Estimated by a model fitted to DFT

At the ML-predicted HSE level, the O-P pair (O_i–P_O) in monoclinic hafnia in P2_1/c shows a pairing energy (P_O^• + O_i^× → (P_O–O_i)^•, energy released on pairing) of 4.29 eV.

At the ML-HSE level, the H-Fe pair (H_i–Fe_i) in hexagonal gallium(III) nitride shows a pairing energy (neutral pair from neutral constituents, energy released on pairing) of 1.62 eV.

According to ML-HSE, the Se-As pair (Se_O–As_O) in sapphire (aluminum oxide) has a pairing energy (As_O^• + Se_O^× → (As_O–Se_O)^•, energy released on pairing) of 1.31 eV.

At the surrogate HSE level, the F-Li pair (F_i–Li_Ga) in monoclinic gallium(III) oxide shows a pairing energy (EF at midgap, energy released on pairing) of 0.24 eV.

According to ML-predicted HSE, interstitial F next to interstitial vanadium (V, which isn't a vacancy) in monoclinic ZrO2 in P21/c has a pairing energy (F_i′ + vanadium_i^•• → (F_i–vanadium_i)^•, energy released on pairing) of 0.74 eV.

At the ML-HSE level, a vacancy of As next to interstitial Li in zinc-blende GaAs in F-43m shows a pairing energy (V_As′ + Li_i^• + 2 e⁻ → (V_As–Li_i)′′, energy released on pairing) of 0.98 eV.

At the surrogate HSE level, the Cu-Zn pair (Cu_i–Zn_Si) in α-quartz silicon dioxide in P3_221 shows a pairing energy (Zn_Si′′ + Cu_i′ → (Zn_Si–Cu_i)′′′, energy released on pairing) of -0.28 eV.

At the ML-predicted HSE level, the Mn-B pair (Mn_i–B_La) in rhombohedral LAO shows a pairing energy (B_La^× + Mn_i^• → (B_La–Mn_i)^•, energy released on pairing) of 2.15 eV.

According to estimated HSE, Ga on Si's site next to P on Si's site in diamond cubic Si in Fd-3m has a pairing energy (neutral pair from neutral constituents, energy released on pairing) of 1.93 eV.

According to estimated HSE, the Te-Bi pair (Te_Ge–Bi_Ge) in diamond-cubic germanium has a pairing energy (neutral pair from neutral constituents, energy released on pairing) of 0.33 eV.

At the ML-predicted HSE level, the F-As pair (F_C–As_C) in 4H-silicon carbide shows a pairing energy (As_C^• + F_C^••• → (As_C–F_C)^••••, energy released on pairing) of -1.06 eV.

At the estimated HSE level, the Be-Al pair (Be_Mo–Al_Mo) in molybdenite (molybdenum disulphide) in P6_3/mmc shows a pairing energy (Al_Mo′ + Be_Mo′ → (Al_Mo–Be_Mo)′′, energy released on pairing) of 0.55 eV.

At the surrogate HSE level, the Si-P pair (Si_Hf–P_Zr) in ordered Hf0.5Zr0.5O2 in Pc (chemically ordered alloy) shows a pairing energy (neutral pair from neutral constituents, energy released on pairing) of 0.71 eV.

At the ML-HSE level, the Si-Ga pair (Si_In–Ga_P) in zinc-blende indium(III) phosphide in F-43m shows a pairing energy (Ga_P^• + Si_In^• → (Ga_P–Si_In)^••, energy released on pairing) of 0.2 eV.

According to surrogate HSE, the Si-Al pair (Si_O–Al_Zn) in wurtzite zinc(II) oxide in P6_3mc has a pairing energy (Al_Zn^• + Si_O^•••• → (Al_Zn–Si_O)^•••••, energy released on pairing) of -1.6 eV.